Tc3Ni in I4/mmm by ML-r²SCAN → cohesive energy 5.81 eV/atom
Nb2MnFe5Pt2 in P4/mbm by ML-r²SCAN → cohesive energy 5.22 eV/atom
ordered W0.25Mo0.75SeS in P-6m2 by ML-r²SCAN+rVV10 → cohesive energy 4.96 eV/atom
Ti5Mn6Ga in P-3 by ML-r²SCAN → cohesive energy 3.97 eV/atom
ScAgNi in P6_3/mmc by ML-r²SCAN → cohesive energy 4.05 eV/atom
BaOs2O6 in P2_12_12_1 by ML-r²SCAN → cohesive energy 5.65 eV/atom
Na8YSc3Bi4S16 in P2/m by ML-r²SCAN+rVV10 → cohesive energy 4.12 eV/atom
Mg12Cu6Sn in Im-3 by ML-r²SCAN → cohesive energy 2.50 eV/atom